formula & symmetry & system & theory & isotopically pure lattice thermal conductivity [W/(m K)] \\
\hline
Ca2Mo3O8 & Cm & T/K = 300 & ML-r²SCAN & 9.2 \\